Values estimated by a neural network for possibly hypothetical materials:

When Ga1 Ge1 Sr1 (No. 156) is calculated with ML-r2SCAN, the electrical resistivity at 300 K is 74 μΩ cm.

We ran ML-r2SCAN on Ga4 Hf12 Pd3 Zn9 Zr4 (No. 47) and found that its electrical resistivity at 300 K is 91 μΩ cm.

When Cu7 Ge1 (No. 225) is calculated with ML-r2SCAN, the electrical resistivity at 300 K is 6 μΩ cm.

We ran ML-PBEsol on HgS2 (Pa-3) and found that its electrical resistivity at 300 K is 47 μΩ cm.

We ran ML-r2SCAN on P1 Pd2 (No. 119) and found that its electrical resistivity at 300 K is 43 μΩ cm.

We ran ML-PBEsol on La2 Ni1 (No. 139) and found that its electrical resistivity at 300 K is 58 μΩ cm.

We ran ML-r2SCAN on Al6 Cu2 Ir9 Sc14 Ta1 (No. 123) and found that its electrical resistivity at 300 K is 33 μΩ cm.

We ran ML-r2SCAN on CaPtSb (F-43m) and found that its electrical resistivity at 300 K is 29 μΩ cm.

We ran ML-PBEsol on C3 Mg12 Sc2 (No. 164) and found that its electrical resistivity at 300 K is 11 μΩ cm.

When Ca3 Ge4 Ni18 Si3 (No. 63) is calculated with ML-r2SCAN, the electrical resistivity at 300 K is 33 μΩ cm.

We ran ML-PBEsol on B6 Ca3 Co20 (No. 225) and found that its electrical resistivity at 300 K is 55 μΩ cm.

When C8 Mo3 V6 (No. 193) is calculated with ML-PBEsol, the electrical resistivity at 300 K is 60 μΩ cm.

When Al1 Cu2 Pt5 (No. 55) is calculated with ML-r2SCAN, the electrical resistivity at 300 K is 18 μΩ cm.

We ran ML-PBEsol on As1 Ni3 (No. 221) and found that its electrical resistivity at 300 K is 26 μΩ cm.

When Cu1 Se8 V4 (No. 216) is calculated with ML-r2SCAN, the electrical resistivity at 300 K is 143 μΩ cm.

We ran ML-r2SCAN on Bi1 Pt3 Se4 (No. 121) and found that its electrical resistivity at 300 K is 69 μΩ cm.

When Ag4 Ca1 La1 (No. 31) is calculated with ML-r2SCAN, the electrical resistivity at 300 K is 35 μΩ cm.

When Bi1 P1 Ti2 (No. 194) is calculated with ML-PBEsol+SOC, the electrical resistivity at 300 K is 36 μΩ cm.

We ran ML-PBEsol+SOC on Pd4 Ru2 Sb5 Tc2 (No. 140) and found that its electrical resistivity at 300 K is 81 μΩ cm.

We ran ML-r2SCAN on Ho6 Ir2 Pt1 (No. 62) and found that its electrical resistivity at 300 K is 164 μΩ cm.

We ran ML-r2SCAN on N6 Ti5 (No. 193) and found that its electrical resistivity at 300 K is 102 μΩ cm.

We ran ML-PBEsol+SOC on Ag3 As1 Nd1 (No. 67) and found that its electrical resistivity at 300 K is 29 μΩ cm.

We ran ML-r2SCAN on LaMnGe3 (I4mm) and found that its electrical resistivity at 300 K is 51 μΩ cm.

We ran ML-r2SCAN on Al3 Ca1 Co1 Ga7 Zn2 (No. 62) and found that its electrical resistivity at 300 K is 28 μΩ cm.